| Formula | Space group | Functional | CBM effective mass [mₑ] |
|---|---|---|---|
| Ca3Cr2Ti3O12 | Ia-3d | ML-r2SCAN+U | 5.9 |
| Rb₁₅AlRe₇Cl₂₈F₁₈ | P2₁ | ML-r2SCAN+rVV10 | 48 |